Surrogate-model predictions

- monoclinic HfO2, complex of a manganese dopant on a hafnium site and a niobium dopant on a hafnium site (Mn_Hf–Nb_Hf): surrogate HSE06 hybrid DFT Eb for Fermi level at the host's own trapped hole's level (positive = bound) -0.47 eV
- 4H-SiC, complex of a tin dopant on a carbon site and an interstitial iron atom (Sn_C–Fe_i): ML-predicted HSE06 hybrid DFT Eb for EF at the CBM (positive = bound) 0.28 eV